Surrogate-model predictions for real and hypothetical materials

With ML-r2SCAN+U and HSE06, we obtain for Fe2SeSO8F2 (space group C2/c, monoclinic) an electronic permittivity of 3.10.